Task: estimate the ML-DFT-r2SCAN result for Li$_{3}$V$_{3}$InGeSO$_{15}$ (P$\bar{1}$) (remark: without LO-TO splitting).
Answer: highest zone-center phonon frequency 1061 cm-1